{"formula": "V4CrCuO12", "sg": "C2, monoclinic", "xc": "ML-r2SCAN+U shifted to the HSE06 gap", "onset of direct absorption at 10 per μm [eV]": 1.55}